Estimates from a network trained on simulations for known or invented materials (not simulated directly):

Ca₂C [Fm-3m], at 300 K / ML-DFT-r2SCAN / isochoric heat capacity: 1.66 MJ/(m³ K)
HfFeGa [Amm2] / ML-r2SCAN+rVV10 / magnetisation: 0.235 T
CdMgTiO₄ [I4mm] / ML-r2SCAN shifted to the HSE06 gap / estimated onset above band gap: 0.550 eV
RbUTaS₆ [P312] / ML-r2SCAN+rVV10 and r2SCAN / elastic constant (C44): 5.8 GPa
LiScBr₄ [P-42c] / ML-r2SCAN+rVV10 shifted to the HSE06 gap / refractive index at long wavelengths: 1.85
magnesium(0001) on a lanthanum scandate (001) (orthorhombic perovskite type) substrate / ML-r2SCAN+rVV10 (remark: this method failed a lab check) / work of adhesion (at most twice the metal's surface energy): 1.02 J/m²
Rb₂ClF [P4/nmm] / ML-r2SCAN+rVV10 shifted to the HSE06 gap / refractive index at 589 nm: 1.52
BaMgAgBi₂ [I-4m2] / ML-r2SCAN+rVV10 / density: 7.52 g/cm³